Rough figures, taken from calculations and perturbed at random.

As for I41/amd HfSiO4(100) on Immm Sr2PdO3(101), the CBM of HfSiO₄ relative to Sr₂PdO₃ with approximate r2SCAN+rVV10 with HSE06 band edges comes out at 2.7 eV.
Approximate r2SCAN (VASP, unrelaxed) | Al substituting for Si in plane 2 (site 3, 4 Si neighbors) at the a-Ti₀.₃₃Si₀.₆₇/Si interface, sample 1 | change in electron barrier height (ΔΦ_B,n) | about 0.19 eV
Method: approximate HSE06; property: migration barrier E_m in the [0 0 1] direction; structure: Pt migration by the interstitial mechanism in ZrSiO4 (I41/amd, zircon-type, charge +2); value: 0.80 eV.
With approximate HSE06, the metastable transition level ε(−/2−) measured down from the CBM for Li on Ga's site next to S on O's site in β-Ga2O3 (C2/m) is about 1.77 eV.
For the grain boundary segregation energy for the lowest-energy site of Mo in Ni at 400 K, approximate r2SCAN yields -0.15 eV.
For the E_seg (from bulk Si) for In in place of Ge or Si at the interface of Ge on Si(001) (1.69×10¹⁴ per cm²), the approximate r2SCAN value is -0.62 eV.
The table lists the approximate r2SCAN+rVV10 with HSE06 band edges CBM of Mo₀.₇₅W₀.₂₅Te₂ relative to WTeSe for a bilayer with Mo₀.₇₅W₀.₂₅Te₂ on top of WTeSe as about 0.3 eV.
For the fluorine–silicon complex (FO–SiSc) in cubic O₃Sc₂, approximate r2SCAN gives the transition level ε(0/2−) measured from the VBM as about 4.5 eV.
The approximate r2SCAN number for the highest transition state energy for dopant hopping of vacancy-mediated scandium diffusion on the magnesium sublattice in MgO (Fm-3m, rock-salt, q = -1) is about 2.21 eV.
The approximate HSE06 transition level ε(0/−) measured from the VBM for the calcium–calcium complex (CaAl–CaAl) in wurtzite AlN is about 1.13 eV.
The approximate r2SCAN+rVV10 value of the unrelaxed work of separation W_sep for single-layer ZrS₂ on an Ir(111) electrode (remark: the sheet didn't stay whole) is 1.75 J m⁻².
Question: For the fluorine–hydrogen complex (F_O–Hᵢ) in antiferrodistortive O₃SrTi (remark: sensitive to the host's soft mode; the perfect host can distort, which the reference lacks), what is the pair binding energy (neutral pair from neutral constituents, energy cost of separating the pair) in approximate HSE06? Answer: about -0.04 eV.
Property: impurity segregation energy from the bulk; system: sample 19 of silicon contacted by amorphous Ti₀.₅₀Si₀.₅₀ with the Si atom at site 4 of plane 2 (adjacent to 1 Ti and 4 Si) replaced by In; approximate HSE06+SOC value: -1.17 eV.
Within the approximate r2SCAN approximation, the unrelaxed work of separation for crystalline NbC on a HfO₂ substrate, with 4.5 interfacial O atoms per nm² (remark: a learned potential made the glass) takes the value 3.04 J m⁻².
The entry for the Ge/In₀.₁₂₅Ga₀.₈₇₅As₀.₅₆₂₅P₀.₄₃₇₅ heterojunction on AlAs₀.₈₇₅P₀.₁₂₅(110) records the approximate HSE06+SOC VBM of Ge relative to In₀.₁₂₅Ga₀.₈₇₅As₀.₅₆₂₅P₀.₄₃₇₅ as 0.7 eV.
The approximate HSE06 number for the transition level ε(0/−) measured down from the CBM of the phosphorus–silicon complex (PSi–SiHf) in HfO₄Si (I4₁/amd) is 2.37 eV.
Approximate r2SCAN transition level ε(0/−) measured from the VBM for the germanium–sulfur complex (GeSi–SO) in α-quartz O₂Si (P3₂21): about 6.01 eV.
Approximate r2SCAN puts the energy barrier for three-dimensional migration for hafnium hopping between interstitial positions in InP (F-43m, zinc-blende, q = +2) at about 1.9 eV.
